Values estimated by a neural network for real and hypothetical materials

formula, space group, system, functional, remark, result
AgFeSe2, I-42d, "Ag on Fe's site, in the growth that favours it most", ML-r2SCAN with HSE06 band edges, further charges may be stable, defect formation energy at mid-gap 0.86 eV
hexagonal Ba3NSb, "P63/mmc, no. 194", "barium vacancy, growth conditions giving the lowest defect formation energy", ML-r2SCAN+rVV10 with HSE06 band edges, further charges may be stable, defect formation energy at mid-gap 1.32 eV
Cu6SnWSe8, F-43m, "Fe on Cu's site, in the growth that favours it most", ML-r2SCAN with HSE06 band edges, further charges may be stable, defect formation energy at mid-gap 0.37 eV
orthorhombic BaS4Sc2, "Cmcm, no. 63", barium-site potassium, "an ML model of the study of a defect (r2SCAN+rVV10, against HSE06's band edges)", further charges may be stable, mid-gap defect formation energy in the most favourable chemical-potential limit 0.14 eV
cubic AlGa3P4, "P-43m, no. 215", "phosphorus vacancy, growth conditions giving the lowest defect formation energy", ML-r2SCAN with HSE06 band edges, further charges may be stable, defect formation energy at mid-gap 3.05 eV
TiSnO4, I41md, "interstitial H, in the growth that favours it most", ML-r2SCAN with HSE06 band edges, further charges may be stable, defect formation energy at mid-gap -0.30 eV
cubic HfNiSn (hafnium nickel tin), "F-43m, no. 216", "tin-site germanium, growth conditions giving the lowest defect formation energy", ML-r2SCAN with HSE06 band edges, further charges may be stable, defect formation energy at mid-gap 0.16 eV
AgAsIn2S4, Fmm2, "Ag on In's site, in the growth that favours it most", ML-r2SCAN with HSE06 band edges, further charges may be stable, defect formation energy at mid-gap 0.33 eV
chalcopyrite As2BeGe, -, "gold in an interstitial position, growth conditions giving the lowest defect formation energy", ML-r2SCAN with HSE06 band edges, further charges may be stable, defect formation energy at mid-gap 2.45 eV
cubic Al3Ga5O12, "Ia-3d, no. 230", "oxygen-site iodine, growth conditions giving the lowest defect formation energy", ML-r2SCAN with HSE06 band edges, further charges may be stable, defect formation energy at mid-gap 3.32 eV
trigonal Fe2O6W, "P-31m, no. 162", hydrogen in an interstitial position, "an ML model of the study of a defect (r2SCAN, against HSE06's band edges, with one trapped carrier's self-interaction removed)", further charges may be stable, mid-gap defect formation energy in the most favourable chemical-potential limit -0.23 eV
Cd5TeS4, I-4m2, "F on S's site, in the growth that favours it most", ML-r2SCAN+rVV10 with HSE06 band edges, further charges may be stable, defect formation energy at mid-gap 0.82 eV
rhombohedral CN2OSr2, "R-3m, no. 166", "nitrogen-site sulfur, growth conditions giving the lowest defect formation energy", ML-r2SCAN with HSE06 band edges, further charges may be stable, defect formation energy at mid-gap 3.64 eV
Ba2ZnSb2, Ibam, "Se on Sb's site, in the growth that favours it most", ML-r2SCAN+rVV10 with HSE06 band edges, further charges may be stable, defect formation energy at mid-gap 1.05 eV
tetragonal BHfNi2Se4, "I-4, no. 82", "boron antisite on the hafnium site, growth conditions giving the lowest defect formation energy", ML-r2SCAN with HSE06 band edges, further charges may be stable, defect formation energy at mid-gap 1.48 eV
tetragonal GeMgSb2, "I-42d, no. 122", germanium-site gallium, "an ML model of the study of a defect (r2SCAN+rVV10, against HSE06's band edges)", further charges may be stable, mid-gap defect formation energy in the most favourable chemical-potential limit 0.04 eV
rhombohedral In2S6ScTm, "R-3m, no. 166", "indium antisite on the scandium site, growth conditions giving the lowest defect formation energy", ML-r2SCAN+rVV10 with HSE06 band edges, further charges may be stable, defect formation energy at mid-gap 0.04 eV
triclinic Se5Sn2, "P1, no. 1", hydrogen in an interstitial position, "an ML model of the study of a defect (r2SCAN+rVV10, against HSE06's band edges)", further charges may be stable, mid-gap defect formation energy in the most favourable chemical-potential limit 0.93 eV
orthorhombic Ca3Ga4O9, "Cmm2, no. 35", astatine in an interstitial position, "an ML model of the study of a defect (r2SCAN, against HSE06's band edges)", further charges may be stable, mid-gap defect formation energy in the most favourable chemical-potential limit 3.32 eV
tetragonal TeO2 (tellurium dioxide), "P41212, no. 92", "hydrogen in an interstitial position, growth conditions giving the lowest defect formation energy", ML-r2SCAN with HSE06 band edges, further charges may be stable, defect formation energy at mid-gap 0.62 eV
Mg3Se2S, Cc, "S on Mg's site, in the growth that favours it most", ML-r2SCAN+rVV10 with HSE06 band edges, further charges may be stable, defect formation energy at mid-gap 2.51 eV
Bi2MgPdO6, P21/c, V on Pd's site, "an ML model of the study of a defect (r2SCAN, against HSE06's band edges)", further charges may be stable, mid-gap defect formation energy in the most favourable chemical-potential limit 0.76 eV
SnGe2Se2S, Cmc21, "interstitial Se, in the growth that favours it most", ML-r2SCAN+rVV10 with HSE06 band edges, further charges may be stable, defect formation energy at mid-gap 1.37 eV
tetragonal Cd2Hg2Se5Zn, "I-4m2, no. 119", copper in an interstitial position, "an ML model of the study of a defect (r2SCAN+rVV10, against HSE06's band edges)", further charges may be stable, mid-gap defect formation energy in the most favourable chemical-potential limit 0.38 eV
γ-manganese tetraphosphide, -, "phosphorus-site sulfur, growth conditions giving the lowest defect formation energy", ML-r2SCAN with HSE06 band edges, further charges may be stable, defect formation energy at mid-gap 1.05 eV
tetragonal As4CdSi2Zn, "I-4, no. 82", arsenic-site tin, "an ML model of the study of a defect (r2SCAN, against HSE06's band edges)", further charges may be stable, mid-gap defect formation energy in the most favourable chemical-potential limit 1.20 eV
hexagonal GaTe (gallium(II) telluride), "P63/mmc, no. 194", "tellurium-site fluorine, growth conditions giving the lowest defect formation energy", ML-r2SCAN+rVV10 with HSE06 band edges, further charges may be stable, defect formation energy at mid-gap 1.60 eV
CaNbO4, P-1, Ti on Nb's site, "an ML model of the study of a defect (r2SCAN, against HSE06's band edges, with one trapped carrier's self-interaction removed)", further charges may be stable, mid-gap defect formation energy in the most favourable chemical-potential limit -0.67 eV
tetragonal FPSrZn, "P4/nmm, no. 129", "strontium-site lithium, growth conditions giving the lowest defect formation energy", ML-r2SCAN with HSE06 band edges, further charges may be stable, defect formation energy at mid-gap 0.73 eV
cubic BiRhSe, "P213, no. 198", "hydrogen in an interstitial position, growth conditions giving the lowest defect formation energy", ML-r2SCAN with HSE06 band edges, further charges may be stable, defect formation energy at mid-gap 1.16 eV
cubic O8Sr6Ti, "Fm-3m, no. 225", "strontium-site holmium, growth conditions giving the lowest defect formation energy", ML-r2SCAN with HSE06 band edges, further charges may be stable, defect formation energy at mid-gap -1.25 eV
AgBeGaTe3, Cm, "Sb on Te's site, in the growth that favours it most", ML-r2SCAN+rVV10 with HSE06 band edges, further charges may be stable, defect formation energy at mid-gap 0.38 eV